Formula & Symmetry & Case & Method & Ionization energy [eV] \\
\hline
orthorhombic BaHfSe$_3$ & Cmcm, #63 & (010)-oriented surface & ML-r²SCAN+rVV10 & 4.79 \\